- ZnLi2Ge5 (I-42d), temperature: 300: ML-r2SCAN+rVV10 mean lattice thermal conductivity with one isotope of each element at 300 K by the Boltzmann equation in r2SCAN 4 W/(m K)
- Al18GaIn17P36 (Pm), V_P center: ML-r2SCAN with HSE06 band edges (remark: further charges may be stable) transition level above valence band (0/-1) 1.5 eV
- Bi2Te3 (C2/m), Cl on Te's site: ML-r2SCAN+rVV10 with HSE06 band edges (remark: further charges may be stable) transition level above valence band (+1/0) 0.6 eV
- Ba2TlFr3F8 (Pca2_1): ML-r2SCAN0 estimated band gap 6.6 eV